Machine-learning estimates for materials that may not exist

LaAl0.25Lu0.75O3/BaTi0.75Ge0.25O3 on Ba0.5Pb0.5TiO3(001) by an ML model of a dielectric-dependent hybrid + SOC (remark: this method failed a lab check) => conduction band offset E_c(BaTi0.75Ge0.25O3) − E_c(LaAl0.25Lu0.75O3) -3.43 eV
β-Al0.5In0.25Ga1.25O3/β-AlIn0.25Ga0.75O3 on β-Al1.5In0.25Ga0.25O3(010) by an ML model of a dielectric-dependent hybrid + SOC (remark: this method failed a lab check) => conduction band offset E_c(β-AlIn0.25Ga0.75O3) − E_c(β-Al0.5In0.25Ga1.25O3) 0.41 eV
β-Al1.25Ga0.75O3–β-Al0.75In0.25GaO3 heterointerface, (001) orientation, at the in-plane lattice constant of β-Ga2O3 by an ML model of a dielectric-dependent hybrid + SOC (remark: this method failed a lab check) => conduction band offset E_c(β-Al0.75In0.25GaO3) − E_c(β-Al1.25Ga0.75O3) -0.66 eV
K0.5Na0.5TaO3–LaAl0.5In0.5O3 heterointerface, (001) orientation, at the in-plane lattice constant of BiInO3 by an ML model of a dielectric-dependent hybrid + SOC (remark: this method failed a lab check) => conduction band offset E_c(LaAl0.5In0.5O3) − E_c(K0.5Na0.5TaO3) 2.17 eV
β-Al1.25Ga0.75O3/β-Al0.75In0.25GaO3 on β-Al1.25In0.5Ga0.25O3(−201) by an ML model of a dielectric-dependent hybrid + SOC (remark: this method failed a lab check) => conduction band offset E_c(β-Al0.75In0.25GaO3) − E_c(β-Al1.25Ga0.75O3) -0.46 eV
β-Al0.75Ga1.25O3/β-Al0.75In0.25GaO3 on β-In0.25Ga1.75O3(010) by an ML model of a dielectric-dependent hybrid + SOC (remark: this method failed a lab check) => conduction band offset E_c(β-Al0.75In0.25GaO3) − E_c(β-Al0.75Ga1.25O3) -0.20 eV
SrZrO3–La0.5Y0.5ScO3 heterointerface, (001) orientation, at the in-plane lattice constant of PbTiO3 by an ML model of a dielectric-dependent hybrid + SOC (remark: this method failed a lab check) => conduction band offset E_c(La0.5Y0.5ScO3) − E_c(SrZrO3) 1.00 eV
KTa0.5Sb0.5O3/La0.5Bi0.5In0.5Lu0.5O3 on PbHf0.75Ti0.25O3(001) by an ML model of a dielectric-dependent hybrid + SOC (remark: this method failed a lab check) => conduction band offset E_c(La0.5Bi0.5In0.5Lu0.5O3) − E_c(KTa0.5Sb0.5O3) 0.58 eV
PbHf0.25Ti0.75O3–LaGa0.25Sc0.75O3 heterointerface, (001) orientation, at the in-plane lattice constant of PbSnO3 by an ML model of a dielectric-dependent hybrid + SOC (remark: this method failed a lab check) => conduction band offset E_c(LaGa0.25Sc0.75O3) − E_c(PbHf0.25Ti0.75O3) 2.85 eV
KTa0.25Sb0.75O3–KTaO3 heterointerface, (001) orientation, at the in-plane lattice constant of BiSc0.75Lu0.25O3 by an ML model of a dielectric-dependent hybrid + SOC (remark: this method failed a lab check) => conduction band offset E_c(KTaO3) − E_c(KTa0.25Sb0.75O3) 1.15 eV
BaHf0.75Ti0.25O3–SrHfO3 heterointerface, (001) orientation, at the in-plane lattice constant of SrSnO3 by an ML model of a dielectric-dependent hybrid + SOC (remark: this method failed a lab check) => conduction band offset E_c(SrHfO3) − E_c(BaHf0.75Ti0.25O3) 1.64 eV
KNbO3–BaZr0.75Hf0.25O3 heterointerface, (001) orientation, at the in-plane lattice constant of SrHf0.75Ti0.25O3 by an ML model of a dielectric-dependent hybrid + SOC (remark: this method failed a lab check) => conduction band offset E_c(BaZr0.75Hf0.25O3) − E_c(KNbO3) 2.10 eV
Sr0.5Ca0.5TiO3/SrGeO3 on SrHf0.25Ti0.75O3(001) by an ML model of a dielectric-dependent hybrid + SOC (remark: this method failed a lab check) => conduction band offset E_c(SrGeO3) − E_c(Sr0.5Ca0.5TiO3) -1.51 eV
β-In0.25Ga1.75O3–β-Al0.25In0.25Ga1.5O3 heterointerface, (001) orientation, at the in-plane lattice constant of β-Ga2O3 by an ML model of a dielectric-dependent hybrid + SOC (remark: this method failed a lab check) => conduction band offset E_c(β-Al0.25In0.25Ga1.5O3) − E_c(β-In0.25Ga1.75O3) 0.17 eV
KNbO3/SrZrO3 on PbHf0.25Sn0.75O3(001) by an ML model of a dielectric-dependent hybrid + SOC (remark: this method failed a lab check) => conduction band offset E_c(SrZrO3) − E_c(KNbO3) 2.48 eV
β-AlIn0.25Ga0.75O3–β-Ga2O3 heterointerface, (010) orientation, at the in-plane lattice constant of β-Al0.75In0.25GaO3 by an ML model of a dielectric-dependent hybrid + SOC (remark: this method failed a lab check) => conduction band offset E_c(β-Ga2O3) − E_c(β-AlIn0.25Ga0.75O3) -0.62 eV
BaTi0.5Ge0.5O3–LaAl0.25Sc0.75O3 heterointerface, (001) orientation, at the in-plane lattice constant of Sr0.5Pb0.5ZrO3 by an ML model of a dielectric-dependent hybrid + SOC (remark: this method failed a lab check) => conduction band offset E_c(LaAl0.25Sc0.75O3) − E_c(BaTi0.5Ge0.5O3) 2.14 eV
SrGeO3–SrZr0.75Hf0.25O3 heterointerface, (001) orientation, at the in-plane lattice constant of LaScO3 by an ML model of a dielectric-dependent hybrid + SOC (remark: this method failed a lab check) => conduction band offset E_c(SrZr0.75Hf0.25O3) − E_c(SrGeO3) 3.30 eV
CaSn0.25Ti0.75O3–KNbO3 heterointerface, (001) orientation, at the in-plane lattice constant of CaSn0.25Ti0.75O3 by an ML model of a dielectric-dependent hybrid + SOC (remark: this method failed a lab check) => conduction band offset E_c(KNbO3) − E_c(CaSn0.25Ti0.75O3) -1.06 eV
SrHf0.5Sn0.5O3/Ba0.5Ca0.5Hf0.25Sn0.75O3 on PbSnO3(001) by an ML model of a dielectric-dependent hybrid + SOC (remark: this method failed a lab check) => conduction band offset E_c(Ba0.5Ca0.5Hf0.25Sn0.75O3) − E_c(SrHf0.5Sn0.5O3) -1.82 eV
β-AlGaO3–β-In0.25Ga1.75O3 heterointerface, (−201) orientation, at the in-plane lattice constant of β-Al1.5Ga0.5O3 by an ML model of a dielectric-dependent hybrid + SOC (remark: this method failed a lab check) => conduction band offset E_c(β-In0.25Ga1.75O3) − E_c(β-AlGaO3) -1.07 eV
β-Al1.25In0.25Ga0.5O3–β-Al0.25In0.5Ga1.25O3 heterointerface, (010) orientation, at the in-plane lattice constant of β-Al0.75In0.5Ga0.75O3 by an ML model of a dielectric-dependent hybrid + SOC (remark: this method failed a lab check) => conduction band offset E_c(β-Al0.25In0.5Ga1.25O3) − E_c(β-Al1.25In0.25Ga0.5O3) -0.94 eV
Ba0.5Pb0.5TiO3/NaTaO3 on SrTiO3(001) by an ML model of a dielectric-dependent hybrid + SOC (remark: this method failed a lab check) => conduction band offset E_c(NaTaO3) − E_c(Ba0.5Pb0.5TiO3) 0.58 eV
CaHfO3–La0.5Bi0.5LuO3 heterointerface, (001) orientation, at the in-plane lattice constant of SrTiO3 by an ML model of a dielectric-dependent hybrid + SOC (remark: this method failed a lab check) => conduction band offset E_c(La0.5Bi0.5LuO3) − E_c(CaHfO3) -1.53 eV
BaTiO3/K0.5Ag0.5TaO3 on Ca0.5Pb0.5Zr0.5Ge0.5O3(001) by an ML model of a dielectric-dependent hybrid + SOC (remark: this method failed a lab check) => conduction band offset E_c(K0.5Ag0.5TaO3) − E_c(BaTiO3) 0.25 eV
KTa0.5Sb0.5O3/LaAl0.5In0.5O3 on SrTiO3(001) by an ML model of a dielectric-dependent hybrid + SOC (remark: this method failed a lab check) => conduction band offset E_c(LaAl0.5In0.5O3) − E_c(KTa0.5Sb0.5O3) 1.45 eV
PbTiO3–AgNbO3 heterointerface, (001) orientation, at the in-plane lattice constant of SrTiO3 by an ML model of a dielectric-dependent hybrid + SOC (remark: this method failed a lab check) => conduction band offset E_c(AgNbO3) − E_c(PbTiO3) -0.50 eV
PbTiO3–LaGaO3 heterointerface, (001) orientation, at the in-plane lattice constant of K0.5Ag0.5NbO3 by an ML model of a dielectric-dependent hybrid + SOC (remark: this method failed a lab check) => conduction band offset E_c(LaGaO3) − E_c(PbTiO3) 2.06 eV
Ca0.5Pb0.5TiO3/AgSbO3 on KTa0.75Nb0.25O3(001) by an ML model of a dielectric-dependent hybrid + SOC (remark: this method failed a lab check) => conduction band offset E_c(AgSbO3) − E_c(Ca0.5Pb0.5TiO3) -2.00 eV
SrSnO3–SrZrO3 heterointerface, (001) orientation, at the in-plane lattice constant of SrTiO3 by an ML model of a dielectric-dependent hybrid + SOC (remark: this method failed a lab check) => conduction band offset E_c(SrZrO3) − E_c(SrSnO3) 1.54 eV
BaTiO3–Y0.5Bi0.5ScO3 heterointerface, (001) orientation, at the in-plane lattice constant of CaTiO3 by an ML model of a dielectric-dependent hybrid + SOC (remark: this method failed a lab check) => conduction band offset E_c(Y0.5Bi0.5ScO3) − E_c(BaTiO3) 1.83 eV
BiAl0.5Lu0.5O3–SrZrO3 heterointerface, (001) orientation, at the in-plane lattice constant of KTaO3 by an ML model of a dielectric-dependent hybrid + SOC (remark: this method failed a lab check) => conduction band offset E_c(SrZrO3) − E_c(BiAl0.5Lu0.5O3) 1.54 eV